Formula, Functional, Remark, Unrelaxed work of separation [J/m²]
crystalline W3TcN4 on amorphous Al2O3, ML-DFT-r2SCAN, a learned potential made the glass, 1.26
crystalline IrRu on amorphous HfO2, ML-DFT-r2SCAN, a learned potential made the glass, 1.53
"interface between Os3Al and a-ZrO2, interfacial oxygen 4.5 nm⁻²", ML-DFT-r2SCAN, a learned potential made the glass, 3.15
"interface between crystalline Zr3NbN4 and a-HfO2, interfacial oxygen 4.5 nm⁻²", ML-DFT-r2SCAN, a learned potential made the glass, 4.97
"interface between crystalline Mo3Pd and a-Al2O3, interfacial oxygen 2 nm⁻²", ML-DFT-r2SCAN, a learned potential made the glass, 2.06
Ta3Os on amorphous Al2O3 with 7 O/nm² between them, ML-DFT-r2SCAN, a learned potential made the glass, 2.22
AuGa on amorphous SiO2, ML-DFT-r2SCAN, a learned potential made the glass, 0.15
interface between Rh3Cr and a-Al2O3, ML-DFT-r2SCAN, a learned potential made the glass, 1.54
Ca3Sr on amorphous Al2O3, ML-DFT-r2SCAN, a learned potential made the glass, 2.66
interface between Au3Ru and a-Al2O3, ML-DFT-r2SCAN, a learned potential made the glass, 0.58
interface between crystalline Ti3Mo and a-HfSiO4, ML-DFT-r2SCAN, a learned potential made the glass, 3.26
"interface between Ti3Ta and a-HfO2, interfacial oxygen 4.5 nm⁻²", ML-DFT-r2SCAN, a learned potential made the glass, 3.75
interface between MnZr and a-SiO2, ML-DFT-r2SCAN, a learned potential made the glass, 2.43
"interface between largely disordered IrSr and a-ZrO2, interfacial oxygen 4.5 nm⁻²", ML-DFT-r2SCAN, a learned potential made the glass, 3.26
interface between Sb3Mo and a-SiO2, ML-DFT-r2SCAN, a learned potential made the glass, 0.04
interface between CoTa and a-SiO2, ML-DFT-r2SCAN, a learned potential made the glass, 1.79
largely disordered MgSr on amorphous HfSiO4 with 2 O/nm² between them, ML-DFT-r2SCAN, a learned potential made the glass, 2.49
interface between crystalline NbAlC2 and a-Al2O3, ML-DFT-r2SCAN, a learned potential made the glass, 2.40
interface between crystalline Mo3AlC4 and a-ZrO2, ML-DFT-r2SCAN, a learned potential made the glass, 2.30
interface between Pd3Co and a-HfO2, ML-DFT-r2SCAN, a learned potential made the glass, 1.38
interface between crystalline Zr3AlN4 and a-SiO2, ML-DFT-r2SCAN, a learned potential made the glass, 1.34
interface between crystalline AlTiN2 and a-Al2O3, ML-DFT-r2SCAN, a learned potential made the glass, 1.61
interface between Rh3Y and a-HfO2, ML-DFT-r2SCAN, a learned potential made the glass, 3.00
crystalline HfN on amorphous HfO2 with 2 O/nm² between them, ML-DFT-r2SCAN, a learned potential made the glass, 4.54
interface between Ba3Rh and a-SiO2, ML-DFT-r2SCAN, a learned potential made the glass, 2.38
Bi3Ta on amorphous ZrO2, ML-DFT-r2SCAN, a learned potential made the glass, 0.28
Ta3Mn on amorphous Al2O3 with 4.5 O/nm² between them, ML-DFT-r2SCAN, a learned potential made the glass, 2.43
"interface between crystalline MoVN2 and a-Al2O3, interfacial oxygen 2 nm⁻²", ML-DFT-r2SCAN, a learned potential made the glass, 2.39
"interface between Al3Hf and a-HfO2, interfacial oxygen 2 nm⁻²", ML-DFT-r2SCAN, a learned potential made the glass, 2.70
Nb3Ta on amorphous Al2O3, ML-DFT-r2SCAN, a learned potential made the glass, 2.92
interface between CoMn and a-HfO2, ML-DFT-r2SCAN, a learned potential made the glass, 2.35
"interface between Ti3Cd and a-ZrO2, interfacial oxygen 2 nm⁻²", ML-DFT-r2SCAN, a learned potential made the glass, 3.89